Values estimated by a neural network for known or invented materials:

Task: estimate the ML-r2SCAN+rVV10 with HSE06 band edges result for the K(110)/matlockite-type LaOBr(001) interface.
Answer: barrier height Φ_Bn 0.3 eV

Task: estimate the ML-r2SCAN+rVV10 with HSE06 band edges result for the V(110)/rutile-type MgF₂(101) interface.
Answer: barrier height Φ_Bn 2.8 eV